A fitted model's guesses for real and hypothetical materials (not calculations)

[ML-r²SCAN+rVV10] Cs5Ba4Bi4O16 (110) surface [Cmmm]: electron work function = 3.3 eV
[ML-r²SCAN with HSE06's shift] amorphous Si93Ca7 oxynitride with 50% N (remark: a learned potential made the glass; this method failed a lab check): predicted Tauc band gap = 5.1 eV
[ML-r²SCAN and r²SCAN+rVV10] NaLa5Te8 [F222]: static ε_r = 18
[ML-r²SCAN+rVV10 with HSE06 band edges] P-3m1 La2O2S(01-11) on Pnma BiCuS2(001): VBO (film relative to the substrate) = -0.5 eV
[ML-HSE06] Na4MoO5 [P21/c]: predicted VBM–CBM gap = 4.2 eV
[ML-r²SCAN+rVV10] P63mc AlN(10-10) on I-42d CuGaS2(101) (remark: this method failed a lab check): interfacial work of separation = 1.2 J/m2
[an ML model of a dielectric-dependent hybrid+SOC] La0.5Y0.5InO3/SrZr0.25Ti0.75O3, strained to KTa0.25Nb0.75O3 (001) (remark: this method failed a lab check): CBO (second layer relative to the first layer) = -1.3 eV
[ML-r2SCAN] CsAsF (210) surface [Cmce]: γ_surf = 0.2 J/m2
[ML-r²SCAN+rVV10] Hf0.56La0.27Si0.17O1.178N0.458 glass (remark: a learned potential made the glass): dens. = 7.6 g/cc
[ML-r2SCAN] Er3YSc4O12 [Pm]: mean κ_lat at 300 K with no phonon–isotope scattering (r2SCAN phonon BTE) = 2.8 W/(m·K)
[ML-r2SCAN] Mg15WSi16O48 [Cm]: formation energy = -2.9 eV per atom
[ML-r²SCAN+rVV10] Zr3Ga2Bi3Te10 (01-13) surface [P3m1]: γ_surf = 0.4 J/m2
[ML-r²SCAN+rVV10 with HSE06 band edges] Te [R-3], Sb at a substitutional site (remark: further charges may be stable): (0/-) acceptor level above the valence band = 0.0 eV
[ML-r2SCAN] Cs4ZnGa12Sb6P4 [I-42m]: mean κ_lat at 300 K with no phonon–isotope scattering (r2SCAN phonon BTE) = 2.8 W/(m·K)
[ML-r2SCAN] Zr5Ni17Ge8 [Pmn21]: shear elastic modulus = 77 GPa
[ML-r2SCAN] La2Rh4Bi3Sb [P-4m2]: Drude plasma frequency = 3.3 eV
[ML-r²SCAN with hybrid band edges] film of a-Tm0.9La0.1O1.5 on Ga2AsSb (remark: a learned potential made the glass; this method failed a lab check; 4f levels left out): conduction band offset (barrier for electrons) = 2.4 eV
[ML-HSE06] Ba2CaAl2P4 [C2/m], Al-on-Ca antisite defect (remark: further charges may be stable): (+/0) donor level above the valence band = 1.0 eV
[ML-r²SCAN+rVV10 with HSE06 band edges] cubic TaC (100) deposited on monoclinic Lu2SiO5 (20-1) (remark: this method failed a lab check): n-SBH = 2.0 eV
[ML-r2SCAN] CdTe (001) contacted by VSn2: energy per unit interface area = 0.6 J/m2
[ML-r²SCAN, quasi-harmonic to first order] YCo2GaC [Cmcm]: direction-averaged linear expansion coefficient α_L(300 K) computed with the r2SCAN functional = 9 ppm/°C
[ML-HSE06] Ca5Sn3F [I4/mcm]: predicted VBM–CBM gap = 0.0 eV
[ML-r²SCAN+rVV10] Sm16IrZn7P32 [I-42m] (remark: 4f levels left out): predicted VBM–CBM gap = 0.0 eV
[ML-r²SCAN+U] SrTlF4 [I4/mcm], (001) surface, from the bulk band edges: E_vac − E_VBM = 7.0 eV